## CaSc<sub>2</sub>S<sub>4</sub> (space group P-1), Sc vacancy (Va<sub>Sc</sub>) diffusion, ion charge: 2, path: the easiest
ML-r2SCAN on a learned potential's paths results
diffusion barrier: 1.39 eV

## ZnSi<sub>5</sub>P (space group C2/m)
ML-r2SCAN+rVV10 results
hole effective mass: 0.36 m_e

## La<sub>2</sub>Se<sub>2</sub>S (space group Immm)
ML-HSE06 results
estimated band gap E<sub>g</sub>: 2.05 eV

## Rb2TeSe2 (space group Cmc21), at 300 K
ML-r2SCAN+rVV10 results
isotopically pure lattice thermal conductivity: 0.67 W/mK

## ZnSiAsP (space group Cc), antisite Si on the P sublattice
an ML model of the study of a defect (r2SCAN, against HSE06's band edges) results
remark: further charges may be stable
E<sub>form</sub> (mid-gap Fermi level, growth conditions favoring the defect): 1.00 eV

## glassy Co<sub>0.82</sub>Zr<sub>0.12</sub>B<sub>0.06</sub>
ML-r²SCAN results
remark: a learned potential made the glass
density ρ: 8.37 g/cm3

## Ca<sub>9</sub>Cu<sub>8</sub>Ag<sub>2</sub>Sb<sub>9</sub>Ir<sub>3</sub> (space group Cmmm)
ML-r²SCAN results
intraband plasma frequency: 3.00 eV

## Eu<sub>4</sub>In<sub>2</sub>N (space group I4<sub>1</sub>/amd)
ML-r²SCAN results
estimated band gap E<sub>g</sub>: 0.00 eV

## In0.5Ga0.5As/Al0.1875Ga0.8125P on AlP(001)
ML-HSE06 with spin–orbit coupling results
remark: this method failed a lab check
band offset CBM(second layer) − CBM(first layer): 0.41 eV

## S<sub>0.61</sub>Si<sub>0.31</sub>Ga<sub>0.08</sub> glass
ML-r²SCAN results
remark: a learned potential made the glass
ε(0): 6.07

## WO<sub>3</sub>(001) (P4/nmm) on BaAl<sub>2</sub>Te<sub>4</sub>(100) (P4/nbm)
ML-r2SCAN+rVV10 with HSE06 band edges results
band offset VBM(film) − VBM(substrate): -2.34 eV

## film of VP on InGaP<sub>2</sub>(110)
ML-r²SCAN results
interface energy per unit area: 1.44 J/m^2